Surrogate-model predictions

compound; space group; system; method; binding energy of the complex ((Mg_Ga–F_i)^{0} formed from Mg_Ga^{0} + F_i^{0}, > 0 is attractive) [eV]
β-Ga2O3; C2/m; Mg on Ga's site next to interstitial F; ML-predicted HSE06; 0.95